amorphous Mo50P43Al7 oxide; ML-r²SCAN+rVV10 (remark: a learned potential made the glass); tensile modulus 45.8 GPa
amorphous Al34Si33K19B14 oxide; ML-r²SCAN+rVV10 (remark: a learned potential made the glass); tensile modulus 50.0 GPa
melt-quenched amorphous strontium-tellurium-selenium (26 at.% Sr, 58 at.% Te and 16 at.% Se); ML-r²SCAN+rVV10 (remark: a learned potential made the glass); tensile modulus 25.5 GPa
amorphous Al68Ca17Si15 oxide; ML-r²SCAN+rVV10 (remark: a learned potential made the glass); tensile modulus 111 GPa
amorphous molybdenum-titanium-yttrium (58 at.% Mo, 23 at.% Ti and 19 at.% Y); ML-DFT-r2SCAN (remark: a learned potential made the glass; the modulus is about 15% above a fully relaxed glass's); tensile modulus 86 GPa
amorphous Co78Al16Bi6 oxide; ML-r²SCAN+rVV10 (remark: a learned potential made the glass); tensile modulus 108 GPa
melt-quenched amorphous Ti-Al-Hf-Ba-O (cation ratio Ti:Al:Hf:Ba = 33:32:30:5); ML-r²SCAN+rVV10 (remark: a learned potential made the glass); tensile modulus 131 GPa
melt-quenched amorphous Te-Si-Sr-O (cation ratio Te:Si:Sr = 62:23:15); ML-r²SCAN+rVV10 (remark: a learned potential made the glass); tensile modulus 46.6 GPa
melt-quenched amorphous Ti-Nb-Ba-O (cation ratio Ti:Nb:Ba = 54:28:18); ML-r²SCAN+rVV10 (remark: a learned potential made the glass); tensile modulus 84 GPa
melt-quenched amorphous Ta-La-Hf-O (cation ratio Ta:La:Hf = 63:30:7); ML-r²SCAN+rVV10 (remark: a learned potential made the glass); tensile modulus 89 GPa
amorphous cobalt-palladium-zirconium-boron (44 at.% Co, 30 at.% Pd, 6 at.% Zr and 20 at.% B); ML-DFT-r2SCAN (remark: a learned potential made the glass; the modulus is about 15% above a fully relaxed glass's); tensile modulus 125 GPa
melt-quenched amorphous Ba-Y-Mg-O (cation ratio Ba:Y:Mg = 60:26:14); ML-r²SCAN+rVV10 (remark: a learned potential made the glass); tensile modulus 52.1 GPa
melt-quenched amorphous Ta-doped ZrO$_{2}$ (14 cation % Ta); ML-r²SCAN+rVV10 (remark: a learned potential made the glass); tensile modulus 134 GPa
amorphous B81Al19 oxide; ML-r²SCAN+rVV10 (remark: a learned potential made the glass); tensile modulus 40.4 GPa
melt-quenched amorphous hafnium-tellurium-selenium (37 at.% Hf, 4 at.% Te and 59 at.% Se); ML-r²SCAN+rVV10 (remark: a learned potential made the glass); tensile modulus 55 GPa
amorphous Ge31Ti31Ga23Ta15 oxide; ML-r²SCAN+rVV10 (remark: a learned potential made the glass); tensile modulus 82 GPa